Predictions of a model fitted to DFT for materials that may not exist:

formula & space group & functional & ΔE$_{f}$ [eV per atom] \\
\hline
Ge$_{9}$Se$_{16}$F$_{4}$ & I$\bar{4}$, #82 & ML-DFT-r2SCAN & -0.67 \\